Estimates, from a fitted model

ML-estimated energy gap [eV]
Rb₀.₉₇K₀.₀₃H is 4.76
HoTlTe2 is 0.98
Cs₂I₆LiY is 4.14
Ag3As0.95Sb0.05S4 is 1.69
BiNaS₃Zn is 1.69
Sm₀.₁₅Tm₁.₈₅SeO₂ is 3.38
Sr₂V₃Se₄.₆S₀.₄O₁₈ is 2.42
Ba2GeSe3 is 2.09
ZnInGaS₃.₆O₀.₄ is 3.08
Ba₂O₄Pt is 1.66
AgBi₂Cl₉Cs₂ is 2.86
ClO₄TmW is 3.86
CdIn₂S₃.₉₆O₀.₀₄ is 2.31
As₄Ba₃ is 0.57
K₂SrNb₀.₂Ta₁.₈O₇ is 3.72
BiSCl₀.₅₄I₀.₄₆ (Pnma, no. 62) is 1.68
Ge₂K₂Te₆Zn is 1.03
La2Ho2Sc2Pb2O13 is 2.94
AsKS₆SrTi is 1.79
N₂PrTm is 1.48
CuFe0.95Mn0.05O2 is 1.29
ZrSe₁.₉S₀.₁ is 1.11
Ga₂S₅Zn₂ is 3.15
Ga₃K₃Se₂₀Sn₇ is 1.96